Na4AlNH4 in Imm2, #44 was studied in ML-r2SCAN and r2SCAN+rVV10, where its total (electronic + ionic) dielectric constant equals 7.
Within ML-HSEsol, RbSmS2 in R-3m, #166 is found to have a total (electronic + ionic) dielectric constant of 12.
Within ML-r²SCAN, AcYSe2Te in I4mm, #107 is found to have a total (electronic + ionic) dielectric constant of 23.
SrMn3(P2O7)2 in P21/c was studied in ML-r2SCAN+U and HSE06, where its total (electronic + ionic) dielectric constant equals 8.
Bi2O2(TeO4) in Ccce, #68 was studied in ML-r²SCAN, where its total (electronic + ionic) dielectric constant equals 56.
Ba4Co3O10 in Cmce, #64 was studied in ML-r²SCAN, where its total (electronic + ionic) dielectric constant equals 20.
SrMnS2O2 in C2/m was studied in ML-r2SCAN0, where its total (electronic + ionic) dielectric constant equals 11.
BaAg2S2 in I41/amd was studied in ML-r2SCAN and r2SCAN+rVV10, where its total (electronic + ionic) dielectric constant equals 11.